Compound, Space group, Method, Remark, Highest optical phonon frequency at Γ [1/cm]
orthorhombic La3Ni4Ge4, Immm, ML-DFT (r2SCAN), without LO-TO splitting, 244
monoclinic Ba15ZnO4F24, Cm, ML-DFT (r2SCAN), without LO-TO splitting, 447